Estimates from a network trained on simulations for possibly hypothetical materials (not first-principles results):

Calculations on zirconium nitride on a zirconia substrate, interfacial oxygen 2 nm⁻² with ML-DFT-r2SCAN (remark: a learned potential made the glass) yield a unrelaxed work of separation of 4.25 J/m².

Calculations on Mg on Sn's site in SnTe (Pnma) (in the growth that favours it most) with ML-r2SCAN+rVV10 with HSE06 band edges (remark: further charges may be stable) yield a formation energy with Fermi level in mid gap of 0.70 eV.

Calculations on Sr3NiO4 (Pmmn) with ML-r2SCAN+U yield a mean electron effective mass of 2.60 m_e.

Calculations on CaMnAlO4 (Pnma, no. 62) with ML-r2SCAN+U yield a hole mass of 2.88 m_e.

Calculations on the NaxAg1−xTaO3 (x = 0.5)/SrHfxSn1−xO3 (x = 0.25) heterojunction on KTaO3(001) with an ML model of a dielectric-dependent hybrid+SOC (remark: this method failed a lab check) yield a hole barrier from the first layer into the second of 1.02 eV.

With ML-HSE06+D3, we obtain for Ag2GeSeS2 (Cc, no. 9) an estimated band gap of 1.50 eV.

With ML-DFT-r2SCAN, we obtain for Rb2AgH4 (I4/mmm, no. 139) a formation energy of -0.14 eV/atom.

With ML-r2SCAN+rVV10 with HSE06 band edges, we obtain for a sodium selenide (110) (Fm-3m)/magnesium oxide (100) (Fm-3m) stack a valence offset (film less substrate) of 1.26 eV.

Calculations on molybdenum(110) deposited on BaO-terminated cubic perovskite-structured barium titanate (001) with ML-r2SCAN+rVV10 (remark: this method failed a lab check) yield a work of separation of 0.81 J/m².

Calculations on the Si1−xGex (x = 0.3125)/Si1−xGex (x = 0.875) heterojunction on GaAs(001) with ML-HSE06+SOC (remark: this method failed a lab check) yield a hole barrier from the first layer into the second of -0.34 eV.

Calculations on TmBi2O4I(1 0 2) (P4/mmm, no. 123) with ML-r2SCAN+rVV10 yield a surface energy of 0.72 J/m2.

Calculations on the Ca2In/silicon(100) interface, with interfacial S with ML-DFT-r2SCAN yield an interface energy of -0.64 J/m².

With ML-r2SCAN+rVV10 with HSE06 band edges, we obtain for interstitial Sb in GaSb (F-43m, no. 216) (in the growth that favours it most) (remark: further charges may be stable) a formation energy with Fermi level in mid gap of 3.51 eV.

With ML-r2SCAN+rVV10 with HSE06 band edges, we obtain for Rb2PtS2(011) (Immm) contacted by LaZn(110) (Pm-3m) (remark: this method failed a lab check) an electron barrier of 0.31 eV.

Calculations on amorphous Si82Ta18 oxide with ML-DFT-r2SCAN (remark: a learned potential made the glass) yield a static dielectric constant of 5.18.

Calculations on SbVO5 (Cc, no. 9) (at 300 K) with ML-DFT-r2SCAN yield an isotopically pure lattice thermal conductivity of 4.6 W/(m K).

Calculations on a-Ge19As10Te44Se27 (at.%) with ML-r2SCAN+rVV10 (remark: a learned potential made the glass) yield a Young's modulus of 17.7 GPa.

Calculations on a-Ga2O3–GeO2–SiO2 (73.9 mol% Ga2O3, 15.7 mol% GeO2, 10.4 mol% SiO2) with ML-DFT-r2SCAN (remark: a learned potential made the glass) yield a static dielectric constant of 10.4.

With ML-DFT-r2SCAN, we obtain for Ba21Sr3Ge8N4 (Cm) an estimated band gap of 0.00 eV.

Calculations on a-TiO2–Nb2O5–Ta2O5 (66.7 mol% TiO2, 28 mol% Nb2O5, 5.3 mol% Ta2O5) with ML-r2SCAN+rVV10 (remark: a learned potential made the glass) yield a formation energy of -3.07 eV/atom.

With ML-r2SCAN+rVV10 with HSE06 band edges, we obtain for R-3m PdCoO2(0001) on P41212 SiO2(101) (remark: this method failed a lab check) an electron barrier of 3.42 eV.

With ML-DFT-r2SCAN, we obtain for YSe2Si2 (P4/mbm, no. 127) a formation energy of -0.78 eV/atom.

With ML-DFT-r2SCAN, we obtain for Al3Ga17Sb14P6 (P-1, no. 2) a mean linear thermal expansion at 300 K of 6.4 ppm/K.

With ML-DFT-r2SCAN, we obtain for BaTi3N4 (P4/nmm, no. 129) a shear modulus of 71 GPa.